At the ML-r2SCAN+U shifted to the HSE06 gap level, SrMo(SbO$_4$)$_2$ (P-3, #147) shows a real refractive index (589 nm) of 2.07.
At the ML-r2SCAN+U level, CoSnO$_3$ (R-3, #148) shows a μ$_{0M}$ of 0.000 T.